Estimates only: a machine-learned model predicted what each named method would give, and no value below is a calculation or measurement. Some random noise has been added.

ML-predicted r2SCAN segregation energy for an extra S atom between lattice sites at the interface of Ca (fcc) on Si(111) (remark: an idealized interface): -4.88 eV.
Method: ML-predicted r2SCAN; property: work of separation after relaxation; structure: the interface between Sr(111) and C-ended WC(0001) (tungsten carbide structure) containing 2.6 H atoms per square nanometre (remark: not checked against measurements); value: about 3.4 J/m².
Using ML-predicted HSE06, we find that the binding energy (cost of moving the two defects far apart, all species neutral) for a complex of one W atom in an interstitial position and Cl occupying one O site at nearest-neighbour separation in Sc2O3 (Ia-3) is about -0.8 eV.
Going by ML-predicted r2SCAN+rVV10, the relaxed separation energy per unit area for the Sn(100)/Mo2N(100) (anti-anatase structure) stack with C at a coverage of 1/3 ML between the layers (remark: this method has passed no lab check, and failed one on pairs that react) should be 1.4 J/m².
Note on one Ta atom in an interstitial position at the plane of contact between NbAu2 (relaxed from COD 1510446) and Si(001) (remark: an idealized interface): energy of segregation (dopant at the optimal interface site minus dopant in the semiconductor) with ML-predicted r2SCAN is -2.7 eV.
ML-predicted HSE06 neutral complex binding energy for a pair of adjacent defects in SiGe (F-43m) comprising an interstitial O atom and H at a site normally held by Ge: 2.04 eV.
Within ML-predicted HSE06, the neutral-pair binding energy (positive when the pair is more stable than its separate neutral parts) for Cu at an interstitial site immediately neighbouring the Zr interstitial in orthorhombic Si2N2O comes to about 0.9 eV.
The table lists the ML-predicted r2SCAN minimum segregation energy (interface minus semiconductor interior, at the most favourable site) for an extra S atom between lattice sites at the junction of Hf5Ge3 and Si(111) (remark: an idealized interface) as -2.9 eV.
The defect-defect binding energy that ML-predicted HSE06 assigns to SiGe containing interstitial Ta and substitutional Cd on the Si site as nearest neighbours (remark: all defects neutral) is 1.8 eV.
ML-predicted r2SCAN | one P atom in place of a host Si atom sitting between the Pd (fcc) film and the Si(111) surface (remark: an idealized interface) | interface segregation energy (lowest-energy interface site minus semiconductor bulk site) | -0.86 eV
For the relaxed work of separation of Pt(111) bonded to fluorite-type CeO2(111) with Cl impurities at 2.2e14 cm⁻² in between (remark: this method failed a lab check: a work of adhesion's change between two substrates), ML-predicted r2SCAN+rVV10 yields 0.40 J/m².
Property: segregation energy per atom (most stable interface position minus a position inside the semiconductor); system: interstitial Cr at the interface of CaGe on Si(110) (remark: an idealized interface); ML-predicted r2SCAN value: -0.9 eV.
Using ML-predicted r2SCAN, we find that the dopant segregation energy (best interface site relative to the semiconductor interior, negative if the interface is preferred) for the AuAl2/Si(001) heterointerface hosting substitutional Ga (remark: an idealized interface) is about -0.6 eV.
ML-predicted r2SCAN+rVV10 predicts the work of separation after relaxation for the Sb(0001)/B-ended ZrB2(0001) (aluminium diboride structure) interface with 2.9e14 atoms/cm² of O (remark: this method has passed no lab check, and failed one on pairs that react) to be 0.9 J/m².
The ML-predicted r2SCAN+rVV10 prediction for the work of separation of the Pt(001)/TeO2(101) (paratellurite structure) interface after the addition of C at 0.41 monolayer coverage (remark: this method failed a lab check: a work of adhesion's change between two substrates) is 1.0 J/m2.
